Machine-learning estimates (not calculations).

When TaAlO4 [I4_1/amd, No. 141] is calculated with ML-DFT (r2SCAN), the directionally averaged lattice thermal conductivity κ_l at room temperature for a monoisotopic composition (Peierls–Boltzmann equation, r2SCAN) is 19.3 W/mK. When CsWH2F8 [P-1, No. 2] (at a temperature of 300 K) is calculated with ML-r2SCAN+U, the κ_lat without phonon-isotope scattering is 0.62 W/mK. When Ca2V2O7 [R3m, No. 160] (at a temperature of 300 K) is calculated with ML-DFT (r2SCAN), the κ_lat without phonon-isotope scattering is 1.71 W/mK. We ran ML-DFT (r2SCAN) on Li4Lu4Fe3NiH24 [P2_1/c, No. 14] (temperature: 300) and found that its directionally averaged lattice thermal conductivity κ_l at room temperature for a monoisotopic composition (Peierls–Boltzmann equation, r2SCAN) is 2.77 W/mK. When LiInMo2O8 [C2/c] (at 300 K) is calculated with ML-DFT (r2SCAN), the κ_lat without phonon-isotope scattering is 3.2 W/mK. When Na2BeCl4 [Pnma, No. 62] (at a temperature of 300 K) is calculated with ML-r2SCAN+U, the κ_lat without phonon-isotope scattering is 1.11 W/mK. When ordered Cs2.4K1.6InSn0.4Ge0.6Bi4 [Pnma, No. 62] (temperature: 300) is calculated with ML-DFT (r2SCAN), the directionally averaged lattice thermal conductivity κ_l at room temperature for a monoisotopic composition (Peierls–Boltzmann equation, r2SCAN) is 0.240 W/mK. We ran ML-r2SCAN+rVV10 on RbNbSe2 [P4_3, No. 78] and found that its directionally averaged lattice thermal conductivity κ_l at room temperature for a monoisotopic composition (Peierls–Boltzmann equation, r2SCAN) is 2.75 W/mK. We ran ML-DFT (r2SCAN) on ordered Ba0.4Sr0.6SiAs2 [P-6m2, No. 187] (at a temperature of 300 K) and found that its κ_lat without phonon-isotope scattering is 0.94 W/mK. We ran ML-DFT (r2SCAN) on Ba2Sb2Te5 [P2_1/c, No. 14] and found that its directionally averaged lattice thermal conductivity κ_l at room temperature for a monoisotopic composition (Peierls–Boltzmann equation, r2SCAN) is 0.53 W/mK. We ran ML-r2SCAN+U on CaB2O4 [C2/c] (at 300 K) and found that its κ_lat without phonon-isotope scattering is 7.0 W/mK. We ran ML-r2SCAN+rVV10 on Cs2HgSnTe4 [P-1] and found that its directionally averaged lattice thermal conductivity κ_l at room temperature for a monoisotopic composition (Peierls–Boltzmann equation, r2SCAN) is 0.267 W/mK. We ran ML-r2SCAN+rVV10 on Si4Sn8S15 [P2_13, No. 198] (at a temperature of 300 K) and found that its κ_lat without phonon-isotope scattering is 0.45 W/mK. We ran ML-r2SCAN+U on Ga2FeMo2SeF19 [Pmc2_1, No. 26] (at a temperature of 300 K) and found that its κ_lat without phonon-isotope scattering is 1.25 W/mK. We ran ML-DFT (r2SCAN) on CsLiCdSe2 [I-4m2, No. 119] and found that its directionally averaged lattice thermal conductivity κ_l at room temperature for a monoisotopic composition (Peierls–Boltzmann equation, r2SCAN) is 1.33 W/mK. When TlBa2SbO6 [Fm-3m, No. 225] (at a temperature of 300 K) is calculated with ML-r2SCAN+U, the κ_lat without phonon-isotope scattering is 2.79 W/mK.